Within ML-r²SCAN+rVV10, CdSi2 [P4_12_12, No. 92] is found to have an average LTC at room temperature excluding isotope scattering, from r2SCAN Boltzmann transport calculations of 4.7 W/(m K). Ca3Al2Pt3 [P63/mcm] was studied in ML-DFT-r2SCAN, where its unscreened plasma frequency equals 3.33 eV.